Surrogate-model predictions

a film of anti-ThCr2Si2-type La2BiO2(103) on rhombohedral SmSI(0001) was studied in ML-r2SCAN+rVV10 (remark: this method failed a lab check: work of separation), where its work of separation equals 0.53 J/m². Pnnm Pd2B(110) on Fm-3m ThO2(110) was studied in ML-r2SCAN+rVV10 (remark: this method failed a lab check: work of separation), where its work of separation equals 1.1 J/m². Within ML-r2SCAN+rVV10, a film of hexagonal Co(0001) on tetragonal Mn2Au(103) is found to have a work of separation of 3.69 J/m². Pm-3m LaSn3(110) on Pm-3m TaIr3(111) was studied in ML-r2SCAN+rVV10, where its work of separation equals 2.87 J/m². a film of tetragonal Nb4O5(100) on cubic Li2AgSb(110) was studied in ML-r2SCAN+rVV10 (remark: this method failed a lab check: work of separation), where its work of separation equals 2.04 J/m². Within ML-r2SCAN+rVV10, the fluorite-type BaF2(111)–RuAl(110) interface (remark: this method failed a lab check: a work of adhesion's change between two substrates) is found to have a work of separation of 0.57 J/m². Within ML-r2SCAN+rVV10, a film of orthorhombic HfSi2(001) on TaN(11-20) (P-62m) is found to have a work of separation of 2.56 J/m². Within ML-r2SCAN+rVV10, a film of hexagonal TaS2(0001) on rhombohedral Ti5Al2C3(0001) is found to have a work of separation of 3.39 J/m². Within ML-r2SCAN+rVV10, a film of fcc Th(111) on orthorhombic V3B4(110) is found to have a work of separation of 3.67 J/m². a film of cubic ZrC(100) on tetragonal MoSi2(101) was studied in ML-r2SCAN+rVV10, where its work of separation equals 2.57 J/m². the rock salt-type NaF(001)–Ti(0001) interface was studied in ML-r2SCAN+rVV10 (remark: this method failed a lab check: a work of adhesion's change between two substrates), where its work of separation equals 0.62 J/m². Within ML-r2SCAN+rVV10, R-3m Ba3Nb2O8(0001) on Fm-3m Li2Te(111) is found to have a work of separation of 0.72 J/m².